Estimated by a model fitted to DFT

- wurtzite ZnO, mobile interstitial Ti, q = +4: estimated r2SCAN activation energy for migration 1.42 eV
- zinc-blende ZnS, Li on the Zn sublattice with one Ag atom in place of a host Zn atom as its nearest neighbour: ML-predicted HSE06 Fermi-level-dependent binding energy at the valence band's top 0.52 eV
- CaF2 [Fm-3m], complex of a Na_Ca substitution and Ti substituting for Ca: ML-estimated HSE06 binding energy for all-neutral constituents 5.72 eV
- ZrO2, Ti interstitial in the +4 charge state, tetragonal: ML-estimated r2SCAN hopping barrier for long-range diffusion 2.45 eV
- zinc-blende GaP, C-on-Ga substitution adjacent to a single O interstitial: ML-HSE06 complex binding energy for total charge -1 0.87 eV
- 2H-MoS2 [P63/mmc], single Ta atom replacing Mo paired with Ta at a site normally held by Mo at nearest-neighbour distance: ML-estimated HSE06 binding energy (positive if they attract) (Ta_Mo(-1) + Ta_Mo(-1) + h⁺ → Ta_Mo–Ta_Mo(-1)) -0.18 eV
- α-Al2O3, La substituting for Al in the first coordination shell of As substituting for Al: ML-predicted HSE06 (remark: shallow levels aren't counted) depth of the +2/0 level below the CBM 4.22 eV
- germanium, Au on Ge's site next to Be on Ge's site: surrogate HSE06 (remark: shallow levels aren't counted) transition level below conduction band (-2/-3) 0.01 eV
- 4H-SiC, extra Na atom between lattice sites directly beside the Mn-on-C substitution: ML-estimated HSE06 (remark: shallow levels aren't counted) (+1/0) level measured from the valence band maximum 1.63 eV
- HfZrO4 [Pc], In_Zr substitutional defect and the Ti_Hf substitutional defect side by side, an ordered alloy: ML-HSE06 binding energy at E_F = mid-gap 0.14 eV
- β-Ga2O3, complex of an indium atom occupying a gallium site and substitutional lithium on the gallium sublattice: ML-HSE06 binding energy (positive if they attract) (Fermi level at mid-gap) 0.04 eV
- zinc-blende BAs, Nb_B–V_B pair carrying total charge +2: surrogate r2SCAN diffusion barrier 3.91 eV
- α-quartz SiO2, Ca at a Si site next to a N_O substitution: estimated HSE06 binding energy for Ca_Si(-1) + N_O(0) → Ca_Si–N_O(-1) 1.82 eV
- zinc-blende AlAs, Mg occupying one Al site with Te at a site normally held by As as its nearest neighbour: ML-predicted HSE06 complex binding energy, Mg_Al(-1) + Te_As(+1) → Mg_Al–Te_As(0) 0.61 eV
- InGaZnO4 [P2/m], interstitial Co and the H_i defect on neighbouring sites, an ordered alloy: ML-HSE06 energy released by the reaction Co_i(+3) + H_i(+1) → Co_i–H_i(+4) -0.83 eV
- monoclinic HfO2 [P21/c], substitutional O on the Hf sublattice paired with Y in place of one Hf atom: ML-predicted HSE06 binding energy (positive if they attract) (O_Hf(-2) + Y_Hf(-1) → O_Hf–Y_Hf(-3)) 0.21 eV